Estimated by a model fitted to DFT

compound & case & method & result \\
\hline
c-In2O3 & Si_In substitution paired with a carbon atom at an interstitial site & ML-estimated HSE06 & energy gain upon Si_In(+1) + C_i(+4) → Si_In–C_i(+5) 0.14 eV \\
wurtzite GaN & nearest-neighbor pair of Na substituting for Ga and Al substituting for Ga & surrogate HSE06 & binding energy of the pair in charge state -2 0.04 eV \\